Surrogate-model predictions for materials that may not exist

- amorphous Ga33Si12Te27Se28: ML-HSE06 hybrid DFT (remark: a learned potential made the glass) estimated band gap (tail states excluded) 2.13 eV
- amorphous As46Al32Y22 oxide: ML-r2SCAN meta-GGA (remark: a learned potential made the glass) estimated electronic gap counting tail states 3.80 eV
- amorphous Si52As7Te41: ML-r2SCAN+D3 (remark: a learned potential made the glass) estimated band gap (tail states excluded) 1.31 eV
- amorphous 92.3Al2O3–7.7TiO2 (mol%): ML-r2SCAN meta-GGA (remark: a learned potential made the glass) estimated electronic gap counting tail states 3.34 eV
- amorphous As21Ge6Se52S21: ML-r2SCAN+D3 (remark: a learned potential made the glass) estimated band gap (tail states excluded) 1.83 eV
- amorphous Ge17As5Te78: ML-r2SCAN+D3 (remark: a learned potential made the glass) estimated band gap (tail states excluded) 0.93 eV
- amorphous Al0.55Si0.34Ta0.11O1.431N0.233: ML-HSE06 hybrid DFT (remark: a learned potential made the glass) estimated electronic gap counting tail states 4.34 eV
- amorphous 57.3MgO–30.3SiO2–8.4Al2O3–3.9Ta2O5 (mol%): ML-r2SCAN meta-GGA (remark: a learned potential made the glass) estimated electronic gap counting tail states 4.17 eV
- amorphous As41Si19S40: ML-HSE06 hybrid DFT (remark: a learned potential made the glass) estimated band gap (tail states excluded) 2.49 eV
- amorphous As oxynitride with 9% N: ML-r2SCAN meta-GGA (remark: a learned potential made the glass) estimated electronic gap counting tail states 2.78 eV
- amorphous 79.6SiO2–15.7SrO–4.7La2O3 (mol%): ML-r2SCAN meta-GGA (remark: a learned potential made the glass) estimated electronic gap counting tail states 4.42 eV
- amorphous 41.8Al2O3–44SiO2–14.2ZrO2 (mol%): ML-HSE06 hybrid DFT (remark: a learned potential made the glass) estimated electronic gap counting tail states 5.38 eV